Formula & Space group & Theory & Result \\
\hline
NaY$_{3}$Se$_{4}$ & Pm-3m & ML-DFT (r2SCAN) & bulk modulus B$_{0}$ 70 GPa \\
cubic ordered K$_{0.5}$Na$_{0.5}$BaScWO$_{6}$ & F$\bar{4}$3m & ML-hybrid DFT (HSE06) & ε$_{∞}$ 4.29 \\